Predictions of a model fitted to DFT for known or invented materials.

| formula | symmetry | case | functional | formation energy [eV] |
|---|---|---|---|---|
| SrMnGe2O6 | C2/c | neutral O vacancy, O-rich | ML-r²SCAN+U | 3.70 |
| RhAuBi6 | P63/m | neutral Rh vacancy, Rh-rich | ML-r²SCAN | 1.30 |
| perovskite CaCrO<sub>3</sub> | - | v<sub>Cr</sub><sup>0</sup> center, μ_Cr at the Cr-rich limit | ML-r²SCAN+U | 8.30 |
| MgPd<sub>4</sub>V | P4/mmm | Va<sub>Pd</sub><sup>0</sup> center, μ_Pd at the Pd-rich limit | ML-r²SCAN | 1.48 |
| AsHgPSe<sub>2</sub>W | Pca2<sub>1</sub> | v<sub>Se</sub><sup>0</sup> center, μ_Se at the Se-rich limit | ML-r²SCAN | 2.28 |
| TaW2B4 | Immm | neutral W vacancy, W-rich | ML-r²SCAN | 0.42 |
| MnO<sub>6</sub>PdPt | P-1 | v<sub>Pd</sub><sup>0</sup> center, μ_Pd at the Pd-rich limit | ML-r²SCAN | 5.40 |
| Ag2MgSnS4 | I-42m | neutral S vacancy, S-rich | ML-r²SCAN | 1.90 |
| Ba<sub>4</sub>Se<sub>3</sub> | R-3m | v<sub>Se</sub><sup>0</sup> center, μ_Se at the Se-rich limit | ML-r²SCAN+rVV10 | 5.03 |
| Zr2Zn2Sn | Fdd2 | neutral Sn vacancy, Sn-rich | ML-r²SCAN | 2.90 |
| B<sub>3</sub>Hf<sub>4</sub>N<sub>2</sub>Si | R-3m | v<sub>N</sub><sup>0</sup> center, μ_N at the N-rich limit | ML-r²SCAN | 3.61 |
| Bi<sub>2</sub>CsIn | P6/mmm | v<sub>Cs</sub><sup>0</sup> center, μ_Cs at the Cs-rich limit | ML-r²SCAN+rVV10 | 2.19 |
| SrVO3 | P21/m | neutral V vacancy, V-rich | ML-r²SCAN+U | 5.83 |
| Hf<sub>7</sub>Sc | Immm | v<sub>Hf</sub><sup>0</sup> center, μ_Hf at the Hf-rich limit | ML-r²SCAN | 2.55 |
| Bi<sub>4</sub>KPtRh<sub>3</sub>Sr | Cmmm | v<sub>K</sub><sup>0</sup> center, μ_K at the K-rich limit | ML-r²SCAN | 1.53 |
| Ti5OCe4 | R-3m | neutral Ce vacancy, Ce-rich | ML-r²SCAN | 2.04 |
| Ge<sub>6</sub>S<sub>8</sub>Sr | R-3 | v<sub>S</sub><sup>0</sup> center, μ_S at the S-rich limit | ML-r²SCAN | 1.70 |
| NiTi<sub>3</sub>Y<sub>2</sub> | R-3m | v<sub>Ni</sub><sup>0</sup> center, μ_Ni at the Ni-rich limit | ML-r²SCAN+rVV10 | 2.15 |
| zinc telluride (ZnTe) | P6<sub>3</sub>mc | v<sub>Te</sub><sup>0</sup> center, μ_Te at the Te-rich limit | ML-r²SCAN+rVV10 | 3.55 |
| BaO<sub>24</sub>Si<sub>7</sub>Yb<sub>6</sub> | P2<sub>1</sub>/m | v<sub>O</sub><sup>0</sup> center, μ_O at the O-rich limit | ML-HSE | 4.27 |
| C24H32N8O6S2 | P-1 | neutral O vacancy, O-rich | ML-r²SCAN | 1.94 |
| GdIn | Pmmm | v<sub>In</sub><sup>0</sup> center, μ_In at the In-rich limit | ML-r²SCAN | 1.87 |
| InC2 | C2/m | neutral In vacancy, In-rich | ML-r²SCAN | 1.58 |
| CaBiBS4 | C2/m | neutral S vacancy, S-rich | ML-r²SCAN | 1.95 |
| Ga3P4 | P-1 | neutral P vacancy, P-rich | ML-r²SCAN | 1.77 |
| barium metagermanate (BaGeO<sub>3</sub>) | P-1 | v<sub>O</sub><sup>0</sup> center, μ_O at the O-rich limit | ML-r²SCAN | 3.30 |
| CuEu<sub>2</sub>H<sub>4</sub>O<sub>12</sub>S<sub>2</sub> | P2<sub>1</sub>/c | v<sub>O</sub><sup>0</sup> center, μ_O at the O-rich limit | ML-r²SCAN | 1.38 |
| HfMnO<sub>3</sub> | R-3 | v<sub>Mn</sub><sup>0</sup> center, μ_Mn at the Mn-rich limit | ML-r²SCAN | 4.10 |
| indium monophosphide (InP) | P6<sub>3</sub>mc | v<sub>P</sub><sup>0</sup> center, μ_P at the P-rich limit | ML-r²SCAN | 3.09 |
| ordered Mg<sub>0.25</sub>Zn<sub>0.75</sub>O | P3m1 | v<sub>Zn</sub><sup>0</sup> center, μ_Zn at the Zn-rich limit | ML-r²SCAN | 6.24 |
| BiCa<sub>2</sub>NiO<sub>6</sub> | P2<sub>1</sub>/m | v<sub>Ni</sub><sup>0</sup> center, μ_Ni at the Ni-rich limit | ML-r²SCAN+U | 4.59 |
| Ag<sub>2</sub>O<sub>8</sub>SbSiTa | Pnma | v<sub>O</sub><sup>0</sup> center, μ_O at the O-rich limit | ML-r²SCAN | 2.81 |